Machine-learning estimates, not calculations

- zinc-blende SiC, Cl on C's site next to P on C's site: ML-estimated HSE06 (remark: shallow levels aren't counted) position of the +1/0 level above the VBM 2.2 eV
- monoclinic ZrO2, Hf_Zr-S_O complex: ML-HSE06 fixed-charge binding energy for Hf_Zr(0) + S_O(+4) → Hf_Zr–S_O(+4) -0.01 eV
- monoclinic HfO2, B on Hf's site next to Lu on Hf's site: ML-estimated HSE06 (remark: shallow levels aren't counted) (+1/0) level measured from the valence band maximum 0.56 eV
- beta-Ga2O3 in C2/m, Si_Ga substitution paired with a Be interstitial: ML-estimated HSE06 binding energy evaluated at the conduction band's bottom 0.06 eV